# Surrogate-model predictions for known or invented materials (not simulated directly)

ML-r2SCAN+rVV10 run on BaPbSiO4 (P2_1/m, No. 11), (10-1) surface finished: ionization potential = 5.15 eV